# Machine-learning estimates for known or invented materials (not calculations)

amorphous Si67Al19Sc14 oxynitride with 40% N by ML-HSE06 (remark: a learned potential made the glass) → predicted E$_{gap}$ (incl. tail states) 4.2 eV
Y10Ni18C5 in P21/c by ML-r²SCAN → predicted bandgap energy 0.0 eV